{"compound": "NiGa2S4", "space_group": "P4122", "method": "ML-r2SCAN", "density ρ [g/cc]": 4.3}
{"compound": "BaCd3S4", "space_group": "P4/mmm", "method": "ML-r2SCAN+rVV10", "splitting of the top two valence bands [eV]": 0.07}
{"compound": "Nb3BiSn", "space_group": "P21/m", "method": "ML-r2SCAN", "imaginary part of the relative permittivity at 633 nm": 23}
{"compound": "V2WO8", "space_group": "C2/m", "method": "ML-GW (G0W0 from HSE06)", "estimated SOC-corrected band gap [eV]": 2.3}
{"compound": "amorphous Sb37In35Al19Zn9 oxide", "method": "ML-r2SCAN with HSE06's shift", "remark": "a learned potential made the glass; this method failed a lab check", "refractive index (633 nm)": 2.00}
{"compound": "La2MgS4", "space_group": "Fd-3m", "system": "at 300 K", "method": "ML-r2SCAN", "percentage of lattice thermal conductivity from wave-like tunnelling": 5}
{"compound": "AsOS2", "space_group": "P1", "system": "at 300 K", "method": "ML-r2SCAN+rVV10", "50% quantile of the κL-weighted phonon frequency distribution [1/cm]": 37}
{"compound": "Cu2CdSnTe3S", "space_group": "Cm", "system": "In-for-Cd substitution (In_Cd)", "method": "ML-DD-RSH-CAM", "remark": "further charges may be stable", "(+1/0) level's depth below the conduction band minimum [eV]": 0.0}